Predictions of a model fitted to DFT for materials that may not exist:

When BaSrIn2O6 (C2/m) is calculated with ML-r2SCANh, the total (electronic + ionic) dielectric constant is 12.6.

When CuZnGaS3 (Pm) is calculated with ML-HSE06 with spin-orbit coupling where it matters, averaged at 300 K, over all directions, the avg. m_h* at the HSE06 level is 0.78 m₀.

When CaMo2O4 (Fd-3m) is calculated with ML-r2SCAN+U, the conduction-band effective mass is 0.54 m₀.

We ran an ML model of a dielectric-dependent hybrid+SOC on the interface of PbSnO3 with KTa0.5Sb0.5O3, strained to SrTiO3 (001) (remark: this method failed a lab check) and found that its VBM of PbSnO3 relative to KTa0.5Sb0.5O3 is 1.13 eV.

We ran ML-DFT (r2SCAN) on Y-Si-Zr-O glass (cation ratio Y:Si:Zr = 52:25:23) (remark: a learned potential made the glass) and found that its static relative permittivity ε_r is 15.7.

When Na2Lu4TiCu7O20 (P-1) is calculated with ML-r2SCAN+U, the effective mass of holes is 4.2 m₀.

When cubic BAs(110) on top of tetragonal CuGaS2(110) is calculated with ML-r2SCAN+rVV10 with HSE06 band edges, the VBM of BAs relative to CuGaS2 is 0.87 eV.

When tetragonal Ga2AsP(100) [zincblende (110)] on top of cubic AlP(100) is calculated with ML-r2SCAN+rVV10 with HSE06 band edges, the VBM of Ga2AsP relative to AlP is 0.99 eV.

We ran ML-HSE06+SOC on In0.5Ga0.5As0.5P0.5/In0.0625Al0.9375As on Ge(110) (remark: this method failed a lab check) and found that its VBM of In0.5Ga0.5As0.5P0.5 relative to In0.0625Al0.9375As is 0.39 eV.

We ran ML-r2SCAN, quasi-harmonic to first order on Hf7AsO16 (P1) and found that its r²SCAN orientation-averaged coefficient of linear thermal expansion at room temperature is 6.0 10⁻⁶/K.

We ran ML-r2SCAN with HSE06 band edges on a Ga interstitial (Ga(i)) in AgGaO2 (silver gallate) (I-42m) (in the growth that favours it most) (remark: further charges may be stable) and found that its formation energy with the Fermi level at midgap is 3.55 eV.

We ran ML-DFT (r2SCAN) on the InGeO3(1 0 0) surface (C2/c) and found that its DFT-r2SCAN adsorption energy of atomic hydrogen is 0.26 eV.

When CsSeO4 (Pnma) is calculated with ML-DFT (r2SCAN), the effective mass of holes is 25.1 m₀.

We ran ML-DFT (r2SCAN) on fluorine in rhodium at 750 K and found that its ΔG_seg (bulk → GB) is -1.36 eV.

When I-42d AgInS2(101) on P4/mmm MnPt(101) is calculated with ML-r2SCAN+rVV10 (remark: this method failed a lab check), the interfacial work of separation is 1.72 J/m^2.

When La-doped Ta2O5 glass (10 cation % La) is calculated with an ML model of a learned potential, the ρ is 6.09 g/cm3.

When K3TlNi4Br4O24 (Cm) is calculated with ML-DFT (r2SCAN), the ε_∞ is 3.72.

We ran ML-DFT (r2SCAN) on rhodium in copper at 450 K and found that its ΔG_seg (bulk → GB) is -0.13 eV.

When amorphous Ta0.6P0.4O2.5 on 4H-SiC is calculated with ML-r2SCAN with hybrid band edges (remark: a learned potential made the glass; this method failed a lab check), the conduction band offset (Ta0.6P0.4O2.5 relative to 4H-SiC) is 1.23 eV.

When 1L h-BN in contact with Mo(111) is calculated with ML-r2SCAN+rVV10, the rigid work of separation is 0.52 J/m^2.

When As replacing Se (As(Se)) in RhPSe (P2_13) is calculated with ML-r2SCAN with HSE06 band edges (remark: further charges may be stable), the charge-state transition level (0/+1) referenced to the VBM is 0.13 eV.

When the Al6In4Te7C3S2(1 -1 0) surface (P1) is calculated with ML-DFT (r2SCAN), the surface energy σ is 0.61 J/m^2.

When 1L α-In2Se3 (octahedral In down) in contact with Pb(100) is calculated with ML-r2SCAN+rVV10, the rigid work of separation is 0.48 J/m^2.

When crystalline Ta3PdC4 in contact with ZrO2 is calculated with ML-DFT (r2SCAN) (remark: a learned potential made the glass), the unrelaxed work of adhesion is 1.87 J/m^2.